Machine-learning estimates, not calculations

θ-Al2O3 [C2/m], N on O's site next to Te on O's site by surrogate DFT-HSE06 (remark: shallow levels aren't counted) -> (+2/+1) level relative to the valence band maximum 1.47 eV